Machine-learning estimates, not calculations

crystal  functional  remark  work of separation per unit area [J m⁻²]
film of cubic NdCd (110) on tetragonal Bi₂O₂Se (103)  ML-r2SCAN+rVV10  this method failed a lab check: work of separation  2.27